# Values estimated by a neural network (not first-principles results)

Within ML-r2SCAN+rVV10 with HSE06 band edges, I4/mmm BaO2(001) on Immm K2PtS2(001) is found to have a valence band offset E<sub>v</sub>(BaO<sub>2</sub>) − E<sub>v</sub>(K<sub>2</sub>PtS<sub>2</sub>) of -2.00 eV.

Within ML-r2SCAN+rVV10 with HSE06 band edges, ScAlN<sub>2</sub> (110) [wurtzite (10-10)] on top of monoclinic BiVO<sub>4</sub> (110), coincidence cell 2 is found to have a valence band offset E<sub>v</sub>(ScAlN<sub>2</sub>) − E<sub>v</sub>(BiVO<sub>4</sub>) of 1.08 eV.

Ba<sub>3</sub>Nb<sub>2</sub>O<sub>8</sub> (01-15) on top of MgAl<sub>2</sub>O<sub>4</sub> (110) was studied in ML-r2SCAN+rVV10 with HSE06 band edges, where its valence band offset E<sub>v</sub>(Ba<sub>3</sub>Nb<sub>2</sub>O<sub>8</sub>) − E<sub>v</sub>(MgAl<sub>2</sub>O<sub>4</sub>) equals -0.06 eV.

SrTe (100) on top of MgGeN<sub>2</sub> (010) was studied in ML-r2SCAN+rVV10 with HSE06 band edges, where its valence band offset E<sub>v</sub>(SrTe) − E<sub>v</sub>(MgGeN<sub>2</sub>) equals 1.53 eV.

Within ML-r2SCAN+rVV10 with HSE06 band edges, SrF<sub>2</sub> (110) on top of HfS<sub>3</sub> (001) is found to have a valence band offset E<sub>v</sub>(SrF<sub>2</sub>) − E<sub>v</sub>(HfS<sub>3</sub>) of -2.05 eV.

LiOH (001) on top of cubic La<sub>2</sub>O<sub>3</sub> (110) was studied in ML-r2SCAN+rVV10 with HSE06 band edges, where its valence band offset E<sub>v</sub>(LiOH) − E<sub>v</sub>(La<sub>2</sub>O<sub>3</sub>) equals -1.50 eV.

CsCl (110) on top of SrBiO<sub>3</sub> (010), coincidence cell 2 was studied in ML-r2SCAN+rVV10 with HSE06 band edges, where its valence band offset E<sub>v</sub>(CsCl) − E<sub>v</sub>(SrBiO<sub>3</sub>) equals -2.64 eV.

ZrCoBi (110) on top of hexagonal AgInO<sub>2</sub> (10-10) was studied in ML-r2SCAN+rVV10 with HSE06 band edges, where its valence band offset E<sub>v</sub>(ZrCoBi) − E<sub>v</sub>(AgInO<sub>2</sub>) equals 1.34 eV.

P63mc BeO(10-10) on F-43m GaP(100) was studied in ML-r2SCAN+rVV10 with HSE06 band edges, where its valence band offset E<sub>v</sub>(BeO) − E<sub>v</sub>(GaP) equals -3.93 eV.

Sc<sub>2</sub>Te<sub>3</sub> (001) on top of Ca<sub>2</sub>Al<sub>2</sub>O<sub>5</sub> (010) was studied in ML-r2SCAN+rVV10 with HSE06 band edges, where its valence band offset E<sub>v</sub>(Sc<sub>2</sub>Te<sub>3</sub>) − E<sub>v</sub>(Ca<sub>2</sub>Al<sub>2</sub>O<sub>5</sub>) equals 3.07 eV.

PdSe<sub>2</sub> (001) on top of LiTaO<sub>3</sub> (11-20) was studied in ML-r2SCAN+rVV10 with HSE06 band edges, where its valence band offset E<sub>v</sub>(PdSe<sub>2</sub>) − E<sub>v</sub>(LiTaO<sub>3</sub>) equals 3.16 eV.

Within ML-r2SCAN+rVV10 with HSE06 band edges, ZnSe (100) on top of AgAlTe<sub>2</sub> (110) is found to have a valence band offset E<sub>v</sub>(ZnSe) − E<sub>v</sub>(AgAlTe<sub>2</sub>) of -0.54 eV.

NaI (110) on top of BaCO<sub>3</sub> (100) was studied in ML-r2SCAN+rVV10 with HSE06 band edges, where its valence band offset E<sub>v</sub>(NaI) − E<sub>v</sub>(BaCO<sub>3</sub>) equals 1.17 eV.

MnPS<sub>3</sub> (001) on top of SiC<sub>2</sub>N<sub>4</sub> (110) was studied in ML-r2SCAN+rVV10 with HSE06 band edges, where its valence band offset E<sub>v</sub>(MnPS<sub>3</sub>) − E<sub>v</sub>(SiC<sub>2</sub>N<sub>4</sub>) equals 0.93 eV.

KMgH<sub>3</sub> (110) on top of Ba<sub>5</sub>Nb<sub>4</sub>O<sub>15</sub> (0001) was studied in ML-r2SCAN+rVV10 with HSE06 band edges, where its valence band offset E<sub>v</sub>(KMgH<sub>3</sub>) − E<sub>v</sub>(Ba<sub>5</sub>Nb<sub>4</sub>O<sub>15</sub>) equals 1.24 eV.

Within ML-r2SCAN+rVV10 with HSE06 band edges, FeGa<sub>3</sub> (111) on top of cubic ZrO<sub>2</sub> (111) is found to have a valence band offset E<sub>v</sub>(FeGa<sub>3</sub>) − E<sub>v</sub>(ZrO<sub>2</sub>) of 3.24 eV.

Within ML-r2SCAN+rVV10 with HSE06 band edges, CdP<sub>2</sub> (010) on top of SrTiO<sub>3</sub> (110) is found to have a valence band offset E<sub>v</sub>(CdP<sub>2</sub>) − E<sub>v</sub>(SrTiO<sub>3</sub>) of 2.55 eV.

AuBr (001) on top of CsGeI<sub>3</sub> (11-20) was studied in ML-r2SCAN+rVV10 with HSE06 band edges, where its valence band offset E<sub>v</sub>(AuBr) − E<sub>v</sub>(CsGeI<sub>3</sub>) equals -0.59 eV.

Within ML-r2SCAN+rVV10 with HSE06 band edges, SrWO<sub>4</sub> (112) on top of cubic BN (100) is found to have a valence band offset E<sub>v</sub>(SrWO<sub>4</sub>) − E<sub>v</sub>(BN) of -2.83 eV.

Within ML-r2SCAN+rVV10 with HSE06 band edges, InN (11-20) on top of Pd<sub>3</sub>P<sub>2</sub>S<sub>8</sub> (0001) is found to have a valence band offset E<sub>v</sub>(InN) − E<sub>v</sub>(Pd<sub>3</sub>P<sub>2</sub>S<sub>8</sub>) of 1.34 eV.

Within ML-r2SCAN+rVV10 with HSE06 band edges, CaGeN<sub>2</sub> (001) on top of CoCr<sub>2</sub>O<sub>4</sub> (110) is found to have a valence band offset E<sub>v</sub>(CaGeN<sub>2</sub>) − E<sub>v</sub>(CoCr<sub>2</sub>O<sub>4</sub>) of 0.19 eV.

Ta<sub>2</sub>O<sub>5</sub> (110) on top of NaO (10-10) was studied in ML-r2SCAN+rVV10 with HSE06 band edges, where its valence band offset E<sub>v</sub>(Ta<sub>2</sub>O<sub>5</sub>) − E<sub>v</sub>(NaO) equals -1.37 eV.

Within ML-r2SCAN+rVV10 with HSE06 band edges, HfSe<sub>2</sub> (0001) on top of BiI<sub>3</sub> (0001) is found to have a valence band offset E<sub>v</sub>(HfSe<sub>2</sub>) − E<sub>v</sub>(BiI<sub>3</sub>) of 0.79 eV.

Within ML-r2SCAN+rVV10 with HSE06 band edges, TiS<sub>2</sub> (0001) on top of BeTe (100), coincidence cell 2 is found to have a valence band offset E<sub>v</sub>(TiS<sub>2</sub>) − E<sub>v</sub>(BeTe) of -0.16 eV.